Values estimated by a neural network for possibly hypothetical materials (not simulated directly):

[ML-r²SCAN] PtIn2–ZnO (10-10) interface: interfacial energy γ = 1.19 J/m²